Surrogate-model predictions

Q: What does ML-predicted r²SCAN+rVV10 give for Pd2Si(10-10) [P-62m] covered by TmAu(110) [Pm-3m]?
A: The W_sep is 3.02 J/m^2.

Q: What does ML-predicted r²SCAN+rVV10 give for Pt2Ge(10-10) [P-62m] covered by TiSi2(001) [Fddd]?
A: The W_sep is 3.61 J/m^2.

Q: What does ML-predicted r²SCAN+rVV10 give for R-3 Mo3Te4(10-11) on Pm-3m LaPb3(100)?
A: The W_sep is 1.35 J/m^2.

Q: What does ML-predicted r²SCAN+rVV10 give for LaPb3(110) [Pm-3m] covered by TiSe(10-10) [P6_3/mmc]?
A: The W_sep is 1.15 J/m^2.